Surrogate-model predictions for materials that may not exist (not first-principles results):

compound	symmetry	case	functional	remark	result
β-Al0.5In0.5GaO3–β-Al0.25Ga1.75O3 heterointerface, pseudomorphic on β-Ga2Te3(−201)	-	-	an ML model of a dielectric-dependent hybrid + spin-orbit coupling	this method failed a lab check	hole barrier from the first layer into the second 0.22 eV
Cs2U3TiO12	R-3m	-	ML-r2SCAN+U	-	mean electron mass 20.7 electron masses
amorphous Ni52Mg38Ca10 oxynitride with 33% N	-	-	ML-r2SCAN with HSE06's shift	a learned potential made the glass; this method failed a lab check	estimated Tauc gap 3.04 eV
Au7SiAl2	I4/mmm	(001) surface	ML-r²SCAN	-	work function 4.79 eV
PdSnSe (100)	P2_13	-	ML-r2SCAN+rVV10	-	work function 4.82 eV
BaSr3Ru4O12	P21	neutral O vacancy, O-rich	ML-r²SCAN	-	defect formation energy 3.35 eV
Tl3Sc2PuS6	C2/m	Pb on Tl's site	ML-HSE06	further charges may be stable	transition level above valence band (+1/0) 1.63 eV
magnesium tungstate (−111) (wolframite structure)/CuAu(101) interface	-	-	ML-r2SCAN+rVV10 with HSE06 band edges	-	electron barrier 0.93 eV
Mg4Ga11Pt2 (11-20)	P3	-	ML-r²SCAN	-	surface energy 0.81 J/m²
hexagonal yttrium diboride (10-10) on cubic barium stannate (100), coincidence cell 3	-	-	ML-r2SCAN+rVV10 with HSE06 band edges	this method failed a lab check	electron barrier -0.66 eV
YScRh2Te2 (102)	I-42d	-	ML-r2SCAN+rVV10	-	surface energy 1.32 J/m²
YRhAs (10-12)	P6_3/mmc	-	ML-r²SCAN	-	work function 3.72 eV
orthorhombic Te2SO7(110) deposited on cubic ZrCoBi(110)	-	-	ML-r2SCAN+rVV10	this method failed a lab check	work of separation 1.62 J/m²
Ti2TaNb	F-43m	-	ML-r²SCAN	-	plasma energy in r2SCAN 5.90 eV
amorphous B61Sn34Zr5 oxynitride with 60% N	-	-	ML-r2SCAN+rVV10	a learned potential made the glass	density 4.14 g/cm³
InAlSe3	Cmc21	interstitial Al, in the growth that favours it most	ML-r2SCAN+rVV10 with HSE06 band edges	further charges may be stable	formation energy with Fermi level in mid gap 1.19 eV
K2CaSnF6	Pc	-	ML-r2SCAN+rVV10	-	mean electron mass 1.20 electron masses
Ca2NiIrZn (110)	Imm2	-	ML-r²SCAN	-	surface energy 1.08 J/m²
Y3Au3Bi4	I-43d	Bi vacancy defect (Vac_Bi)	ML-r2SCAN+rVV10 with HSE06 band edges	further charges may be stable	transition level above valence band (+1/0) 0.56 eV
amorphous Co77B17Ni6	-	-	ML-r²SCAN	a learned potential made the glass	formation energy 0.05 eV/atom
Li2BaSnSe4	I-42m	-	ML-r2SCAN+rVV10	-	estimated band gap 2.06 eV
CsGdMo2O8	P2/c	-	ML-r2SCAN and HSE06	-	static permittivity 9.9
Sn6S	P-1	S–Sn exchange defect, charge: 0	ML-r²SCAN	-	energy to exchange two nearby atoms 1.60 eV
Mg6Cd2HgSe6O3 (010)	Cmc2_1	from the bulk band edges	ML-r2SCAN+rVV10	-	ionization potential 6.33 eV
Al2InGaCuF15 (001)	P-1	-	ML-r2SCAN+rVV10	-	ionization potential 9.64 eV
Sr5Re3O15(NO3)	P6_3cm	-	ML-r²SCAN	-	hole mass 18.3 m_e
a-SiKOx (Si:K = 67:33)	-	-	ML-r2SCAN+rVV10	a learned potential made the glass	formation energy -2.84 eV/atom
Sc3Ga3F16	P2_1	-	ML-r²SCAN	-	mean electron mass 6.7 electron masses
calcium disilicide deposited on 3C-SiC(001)	-	-	ML-r²SCAN	-	interface energy 1.62 J/m²
Fm-3m CoSi2(111) on P63/mmc MoTe2(0001)	-	-	ML-r2SCAN+rVV10	this method failed a lab check	work of separation 0.47 J/m²
Ta2O3(SeO3)2	P21/c	-	ML-r2SCAN+rVV10	-	hole mass 5.0 m_e
1L α-In2Se3 (octahedral indium down)/hafnium ditelluride interface	-	-	ML-r2SCAN+rVV10 with HSE06 band edges	this method failed a lab check	electron barrier -0.16 eV